crystal, space group, system, functional, remark, result
Sc2Ni4CuGe3, P-4m2, -, ML-r²SCAN, -, formation energy from the elements -0.53 eV/atom
glassy Si0.48La0.35Ga0.11Sc0.06O1.74, -, -, ML-HSE, a learned potential made the glass, predicted bandgap energy with band tails included 5.67 eV
two-layer bismuth, -, -, ML-r²SCAN+rVV10, this method failed a lab check, work of separation W_sep 0.374 J/m2
Y12La3CoO28, P3m1, -, ML-DD-r²SCANH with spin-orbit coupling, -, predicted electronic band gap 2.68 eV
tetragonal silver beryllium tin sulfide (Ag2BeSnS4), I-4, temperature: 300, ML-r²SCAN, -, "isotope-pure κ_ph at T = 300 K, averaged over directions (BTE, r2SCAN) 0.94 W/(m K)"
tetragonal calcium magnesium sulfide (Ca3MgS4), P4/mmm, -, ML-r²SCAN and r²SCAN+rVV10, -, total (electronic + ionic) dielectric constant 17.4
TaFe3Cu13Hg2Au15, P4/mmm, (111) surface, ML-r²SCAN, -, E_vac − E_F 4.69 eV
orthorhombic intermetallic Ti4Zn3MoPd4, Pmmn, -, ML-r²SCAN, -, average linear thermal expansion coefficient at 300 K 10.8 ppm/K